Surrogate-model predictions

According to ML-estimated HSE06, the first-neighbour pair formed by Be on the Si sublattice and the Sn_Si substitutional defect in β-Si3N4 (space group P63/m) (remark: shallow levels aren't counted) has a -2/-4 charge-state transition energy above the VBM of 5.03 eV.
According to ML-predicted r2SCAN, mobile interstitial Br [+1] in SiO2 (space group P3221) (α-quartz) has a migration energy of 0.55 eV.
At the ML-predicted HSE06 level, a complex of Ge replacing a Ga atom and a Fe atom at an interstitial site in wurtzite GaN shows a binding energy of the pair in charge state +3 of -1.07 eV.
At the surrogate HSE06 level, a complex of a Mg_Al substitution and Ti on the Al site in rhombohedral LaAlO3 (remark: shallow levels aren't counted) shows a E(0/-1) − E_VBM of 4.21 eV.
According to ML-estimated HSE06, the Ge_Al-Ni_i pair in wurtzite AlN has a binding energy with the Fermi level at the valence band's top of -1.43 eV.
At the surrogate HSE06 level, a nearest-neighbor pair of a Cr interstitial and Mn substituting for Zn in zinc-blende ZnSe shows a binding energy (attraction positive) for Mn_Zn(0) + Cr_i(+1) → Mn_Zn–Cr_i(+1) of 0.61 eV.
At the ML-estimated HSE06 level, the S_O-Sn_Hf pair in polar orthorhombic HfO2 shows a binding energy (positive if they attract) (Fermi level at the conduction band's bottom) of 0.49 eV.
According to ML-estimated HSE06, the nearest-neighbour pair of one N atom in place of a host O atom and the Na-on-Zr substitution in m-ZrO2 has a binding energy of the pair in charge state +5 of 2.57 eV.
At the ML-predicted HSE06 level, Mg on Al's site next to Mg on Al's site in zinc-blende AlAs (space group F-43m) (remark: shallow levels aren't counted) shows a transition level above valence band (0/-1) of 0.01 eV.
At the surrogate HSE06 level, the Fe_Ga-V_Ga pair with charge -3 in GaAs (zinc-blende) shows a migration energy of 2.03 eV.
At the estimated HSE06 level, a complex of P in place of one O atom and substitutional S on the O sublattice in β-Ga2O3 shows a pair binding energy (P_O(-1) + S_O(0) → P_O–S_O(-1)) of 0.06 eV.
At the ML-predicted HSE06 level, one Lu atom in place of a host Zn atom directly beside Ca at a site normally held by Ga in InGaZnO4 (space group P2/m) (an ordered alloy) shows a neutral binding energy of 2.87 eV.
At the ML-predicted HSE06 level, La on Si's site next to P on Si's site in orthorhombic Si2N2O shows a charge-conserving binding energy for La_Si(-1) + P_Si(+1) → La_Si–P_Si(0) of 1.25 eV.
At the ML-estimated HSE06 level, substitutional C on the P site adjacent to one Na atom in place of a host In atom in ZB InP shows a charge-neutral pair binding energy of 0.78 eV.
At the surrogate HSE06 level, substitutional tellurium on the arsenic sublattice paired with a cobalt interstitial in zinc-blende BAs shows a neutral binding energy of 0.2 eV.
At the ML-predicted HSE06 level, aluminum in place of one calcium atom paired with sodium at a calcium site in fluorite CaF2 shows a neutral complex dissociation energy of 7.9 eV.
According to ML-predicted r2SCAN, Nb_Al + V_Al complex carrying total charge -1 in Al2O3 (space group C2/m) (θ-phase) has an activation energy for migration of 2.86 eV.
According to ML-estimated HSE06, mobile interstitial Cu in charge state +1 in Hf0.5Zr0.5O2 in hafnia's polar orthorhombic form, with Hf and Zr in alternate (001) planes has a migration enthalpy of 1.2 eV.
At the ML-predicted HSE06 level, the Zn_Si-V_Ge complex in zinc-blende SiGe (an ordered alloy) (remark: shallow levels aren't counted) shows a transition level above valence band (0/-1) of 0.25 eV.
At the ML-predicted r2SCAN level, interstitial Mn carrying total charge +1 in zinc-blende CdTe shows a rate-limiting migration barrier of 0.45 eV.
According to ML-estimated HSE06, an extra Li atom between lattice sites paired with one S atom in place of a host Si atom at nearest-neighbour distance in silicon has a binding energy for E_F pinned at the conduction band's bottom of 0.78 eV.
At the ML-estimated HSE06 level, a single Ge vacancy immediately neighbouring an empty Ge lattice site in tetragonal GeO2 (remark: shallow levels aren't counted) shows a transition level above valence band (-1/-2) of 1.7 eV.
At the estimated HSE06 level, substitutional B on the C sublattice paired with Sn at a C site in 4H-SiC (space group P63mc) (remark: shallow levels aren't counted) shows a position of the 0/-1 level above the VBM of 1.56 eV.
According to estimated HSE06, S on O's site next to interstitial N in B1 MgO (remark: shallow levels aren't counted) has a ε(0/-1) above the valence band maximum of 3.18 eV.